junction between In0.3125Ga0.6875As0.5625Sb0.4375 and AlP on a (001) GaAs substrate | ML-HSE06 + SOC (remark: this method failed a lab check) | band offset CBM(AlP) − CBM(In0.3125Ga0.6875As0.5625Sb0.4375) -0.26 eV
junction between In0.3125Ga0.6875As0.25Sb0.75 and In0.0625Al0.4375Ga0.5Sb on a (001) InAs0.625Sb0.375 substrate | ML-HSE06 + SOC (remark: this method failed a lab check) | band offset CBM(In0.0625Al0.4375Ga0.5Sb) − CBM(In0.3125Ga0.6875As0.25Sb0.75) 0.73 eV